Estimates, from a fitted model

# ML-estimated fundamental band gap [eV]; ML-estimated energy of formation [eV atom⁻¹]; ML-estimated highest phonon frequency [cm⁻¹]; ML-estimated Debye temperature θ_D [K]
Ho2SSe2 = 2.2 -2.21 266 243
Ba4ZrAs4 = 0.9 -1.29 240 197
Si0.95C0.05O2 (P3121, no. 152) = 8.6 -3.06 1278 568
Cl5N9O13Pr18Ru = 1.6 -2.78 680 304
As2BiHoS6 = 1.3 -0.72 366 226
AuCFO3Pb = 3.3 -1.27 1530 194
TeH6C2Cl2 = 3.3 -0.20 2939 179
Se4SnZn2 = 1.8 -0.66 239 227
Rb2PdI1.1Cl4.9 = 1.6 -1.30 321 148
Sb2S0.1Se2.9 (Pnma, no. 62) = 1.2 -0.26 242 175
AgO7S2V = 2.4 -1.53 1199 311
K1.25Sb7.05As0.2Cd3.5Se15 = 1.3 -0.42 233 162
CdCl10O6P4 = 5.7 -1.56 1059 196
HgRbS3Sb = 2.2 -0.61 354 149
K3Ta2As0.9P0.1Se11 = 1.6 -0.78 354 158
TiN3 = 1.7 -0.55 1432 567
As2CaCs2O7 = 5.2 -2.16 906 287
LiIn0.1Ga0.9Te2 = 2.0 -0.71 345 190
Ce4Ga4NaNdO14 = 3.2 -3.12 734 455
MnBiSe2Br = 1.3 -0.66 218 170
EuS4SiTl2 = 2.0 -1.14 505 172
CdCs2H4O2Se2 = 3.0 -1.04 2337 156
Be0.9Cd0.1S = 4.1 -1.14 627 554
Ba4TiP3.7Sb0.3 = 1.0 -1.25 378 228
Ge0.0039Sb0.0451Te0.945Zn1.007 = 2.0 -0.57 192 225
KLuO6Te2 = 3.8 -2.04 777 248
Br3HgRb = 3.0 -1.19 194 127
Sr0.05Ca0.95In2P2 (P63/mmc) = 1.0 -0.73 296 302
ZnOP0.04As0.04 = 3.2 -1.77 669 412
EuErO3 = 3.9 -3.74 586 386
AlLaO4Sn = 3.3 -2.98 772 384
Fe2GaP3O12 = 2.8 -2.26 1226 533